| crystal | space group | theory | interband ε2 (0.75 eV) |
|---|---|---|---|
| CeGa2C2 | No. 127 | ML-r2SCAN meta-GGA | 21.6 |
| Ba2RhSn2 | No. 12 | ML-r2SCAN meta-GGA | 25.5 |
| InZnSn | No. 189 | ML-r2SCAN meta-GGA | 138 |
| Co6Mn7Al16 | No. 225 | ML-r2SCAN meta-GGA | 43.7 |